ML-r2SCAN gives an Os/CdZnTe2(110) Schottky contact an interface energy per unit area of 2.10 J/m2. ML-r2SCAN predicts that IrSn on AlN(000-1) has an interface energy per unit area of 2.15 J/m2.